Approximate values from a learned model for possibly hypothetical materials (not first-principles results)

the VIr3(110)/cubic CdS(100) interface was studied in ML-r2SCAN+rVV10 with HSE06 band edges (remark: this method failed a lab check), where its electron barrier equals 0.70 eV.
Within ML-r2SCAN+rVV10 with HSE06 band edges, TeO2(101) grown on Ag2ZnSnS4(001) is found to have a valence offset (film less substrate) of -1.90 eV.
Within ML-DFT-r2SCAN, Fe9Cr2Mn (space group P4/mmm) is found to have a formation energy of 0.11 eV/atom.
Within ML-r2SCAN with hybrid band edges, the interface between Sc0.6Zr0.4O1.7 and AlGaAs2 (remark: a learned potential made the glass; this method failed a lab check) is found to have an electron barrier of 1.08 eV.
the PbTiO3/AgSbO3 heterojunction on NdScO3(001) was studied in an ML model of a dielectric-dependent hybrid + SOC (remark: this method failed a lab check), where its hole barrier from the first layer into the second equals 0.43 eV.
Within ML-r2SCAN+rVV10, Tl(0001) on Si-ended CoSi(111) (FeSi structure) (remark: this method failed a lab check) is found to have a work of separation of 1.59 J/m².
Al3Ca2BS8 (space group Pm) was studied in ML-DFT-HSE06, where its predicted band gap equals 3.84 eV.
Within ML-r2SCAN+rVV10 with HSE06 band edges, Cu3Au(111) on MgO(110) (rock salt structure) is found to have an electron barrier of 3.26 eV.
the V2SrBa2O8(01-12) surface (space group R3m) was studied in ML-DFT-r2SCAN, where its surface energy equals 0.68 J/m2.
Ge27Si6Te18Se49 glass was studied in ML-r2SCAN+rVV10 (remark: a learned potential made the glass), where its density equals 4.39 g/cm³.
Within ML-DFT-r2SCAN, Al(OH)2I·2H2O (space group C2/c) (calculated at 300 K) is found to have an isotopically pure lattice thermal conductivity of 2.00 W/(m K).
In8Ag3Sr3 (space group Immm) was studied in ML-DFT-r2SCAN, where its resistivity at 300 K equals 27.2 μΩ cm.
Within ML-DD-RSH-CAM, a Ga_Sn center in SnF4 (space group I4/mmm) (remark: further charges may be stable) is found to have a transition level above valence band (+1/0) of 2.34 eV.
Within ML-DFT-r2SCAN, the Cu4Ge(110) surface (space group I4/m) is found to have a work function of 4.52 eV.
A V_O^{×} center in TiCuON (space group R3m) (oxygen chemical potential at its upper limit) was studied in ML-DFT-r2SCAN, where its formation energy equals 4.46 eV.
The (114) surface of Rh4Ag3Si (space group I4/mmm) was studied in an ML model of the study of adsorption in HSE06 (starting from r2SCAN's structures), where its adsorption energy of H by HSE06 equals -0.77 eV.
Within ML-RPBE, the Fe2Pd3(130) surface (space group Cmcm) is found to have an adsorption energy of CH3 by RPBE of 0.79 eV.
ordered MoRuGe0.25Si0.75 (space group Pmn21) was studied in ML-DFT-PBEsol, where its bulk modulus equals 262 GPa.
Within an ML model of a dielectric-dependent hybrid + SOC, β-In0.25Ga1.75O3/β-Al0.5In0.5GaO3 on β-In0.25Ga1.75O3(−201) (remark: this method failed a lab check) is found to have a hole barrier from the first layer into the second of -0.24 eV.
Within ML-DFT-r2SCAN, amorphous As6Ge2Se92 (remark: a learned potential made the glass) is found to have a static dielectric constant of 8.4.
NiMg4Ge (space group Cmce) was studied in ML-DFT-r2SCAN, where its predicted band gap equals 0.00 eV.
The (0001) surface of PdRh2Pb2 (space group P-3m1) was studied in ML-DFT-r2SCAN, where its surface energy equals 0.79 J/m2.
Within ML-DFT-HSE06, the C17H11Cl3N2O3(100) surface (space group P-1) (from the bulk band edges) is found to have an ionization potential of 6.04 eV.
Within ML-r2SCAN+rVV10, Fr2TcI4Br2 (space group C2/m) is found to have a hole mass of 1.31 m_e.